Machine-learning estimates, not calculations

We ran estimated r²SCAN+rVV10 on a fcc Co (110)/hexagonal ZnO (10-10) stack (remark: this method failed a lab check: work of separation) and found that its work of separation is 1.68 J/m².

When an orthorhombic BiVO4 (010)/tetragonal NiSi3P4 (102) stack is calculated with estimated r²SCAN+rVV10, the work of separation is 0.78 J/m².

When P63/mcm Nb5N6(10-12) on P-6m2 TaN(11-20) is calculated with estimated r²SCAN+rVV10, the work of separation is 2.86 J/m².

When the Ni2B (112)/Ba (110) interface is calculated with estimated r²SCAN+rVV10 (remark: this method has passed no lab check, and failed one on pairs that react), the work of separation is 2.51 J/m².